Estimates, from a fitted model

# ML-estimated fundamental gap [electron-volts]
Lu0.48Er0.52VO4 | 3.65
EuGe4Ir4Sn2 | 0.31
La6CoSi5N2O17 | 3.34
Sr2Pt0.9Nb0.1O8H8 | 3.08
Rb4BaO3 | 2.72
AlTl2GaRh2Se7 | 1.06
YZnSnSb3 | 0.23
Ba0.32Zn0.68O | 3.76
MnH4NO4 | 3.65
Ba3CuPb2O8 | 1.26
SiPr0.3Ga1.7PbSe6 | 2.07
B0.6Fe1.4O3 | 2.32
In0.2Al0.8As | 2.15
Al0.57Ga0.43P | 2.39
Cd(Bi19O29)2 | 2.94
Cu2ZnSn0.06Ge0.94S4 | 2.07